Estimated by a model fitted to DFT

* LaOBr(001) on a hexagonal MoS2(0001) substrate: ML-estimated r²SCAN+rVV10 interfacial work of separation 0.2 J/m^2
* Fm-3m ZrN(100) on P6/mmm NbB2(11-20): ML-estimated r²SCAN+rVV10 interfacial work of separation 3.3 J/m^2
* Pd4S(001) on a BaTiF6(10-10) substrate: ML-estimated r²SCAN+rVV10 (remark: this method failed a lab check: work of separation) interfacial work of separation 0.5 J/m^2
* NbAs(001) on an InTaO4(11-1) substrate: ML-estimated r²SCAN+rVV10 (remark: this method failed a lab check: work of separation) interfacial work of separation 2.8 J/m^2